Output of a DFT surrogate for materials that may not exist:

According to ML-r²SCAN, Ba6Mg3Sc6P3O10 (space group R3) has a room-temperature resistivity of 69 μΩ-cm.

At the ML-DD-RSH-CAM level, Se on the Sr site (SeSr) in Sr2In3GaAs4 (space group P3m1) (remark: further charges may be stable) shows an ε(0/−) − Ev of 0.35 eV.

According to ML-r²SCAN, CrNiSb2N2O12 (space group P-1) has an ε(0) of 10.2.

According to ML-r²SCAN, Ni45Co29B26 metallic glass (remark: a learned potential made the glass) has a formation energy of -0.05 eV/atom.

At the ML-r2SCAN+rVV10 level, Nb4Mo9Se26 (space group P-62c) shows a bulk modulus B0 of 48.2 GPa.

According to ML-GGA-PBEsol, Co3Ir4B3 (space group P63mc) has a modulus of elasticity in shear of 91 GPa.

According to ML-r²SCAN, BaIr2BAs (space group I4mm) (remark: without LO-TO splitting) has an ω_max(Γ) of 506 1/cm.

At the ML-r²SCAN level, a neutral Zn vacancy in Zn3As2 (space group Ia-3) (Zn-rich) shows a ΔEf of 0.87 eV.

According to ML-r2SCAN with HSE06 band edges, Li on the Hg site (LiHg) in CuHg2GaS4 (space group I-4) (remark: further charges may be stable) has an ε(0/−) − Ev of 0.02 eV.

At the ML-r2SCAN with HSE06 band edges level, Cl on the O site (ClO) in RbZn2(HPO4)(PO4) (space group P-1) (in the growth that favours it most) (remark: further charges may be stable) shows a formation energy for EF in the middle of the band gap of 2.05 eV.

According to ML-r²SCAN, a-SiO2 with a Fe3Si metal gate (remark: a learned potential made the glass) has an ideal work of separation with unrelaxed surfaces of 0.85 J/m^2.

At the ML-r²SCAN level, the (110) surface of Ba4Mg4U3MoO20 (space group Pbcn) shows a valence band maximum below the vacuum level of 5.04 eV.

At the ML-r2SCAN+rVV10 level, cubic GaAs(100)/B2 VTc(100), lattice match 2 (remark: this method failed a lab check) shows a work of separation of 3.80 J/m^2.

According to ML-r2SCAN with HSE06's shift, a-Hf0.71P0.29O1.163N0.654 (remark: a learned potential made the glass; this method failed a lab check) has an estimated Tauc-plot optical bandgap of 3.89 eV.

At the ML-r²SCAN level, the (0001) surface of Hf2VMo3 (space group R-3m) shows a WF of 3.15 eV.

According to ML-r2SCAN on a learned potential's paths, Cr diffusion via vacancies in Sr2CrO5 (space group C2/m) (ion charge: 2, path: the easiest) has an Em of 1.89 eV.